cubic nickel(IV) oxide (NiO$_2$) in Fd$\bar{3}$m, T = 300 K by ML-r2SCAN+U -> lattice thermal conductivity without isotope scattering 145 W m-1 K-1
triclinic C$_{11}$H$_{17}$N$_3$O$_4$Te in P$\bar{1}$ by ML-r2SCAN+rVV10 -> electron effective mass m* 5.9 m_0
monoclinic Rb$_3$Ce$_2$InSe$_6$ in C2/m by ML-r2SCAN+rVV10 -> heat of formation -1.66 eV per atom
tetragonal SnSiS$_4$ in I$\bar{4}$, Sb-for-Sn substitution (Sb$_\text{Sn}$) by ML-DD-RSH-CAM (remark: further charges may be stable) -> ε(0/1+) − E$_v$ 2.24 eV
amorphous Zr56Hf38Al6 oxide by ML-r2SCAN+rVV10 (remark: a learned potential made the glass) -> Young's modulus 144 GPa
tetragonal Sr$_6$Zr$_2$CuAuSe$_2$ in P4$_2$/mnm by ML-r2SCAN -> modulus of rigidity 20.8 GPa
tetragonal Mg$_5$AuZn$_4$ in P4/mmm by ML-r2SCAN -> estimated energy gap 0.00 eV
trigonal Li$_2$HgTeS in P3m1 by ML-HSE06 -> estimated energy gap 1.05 eV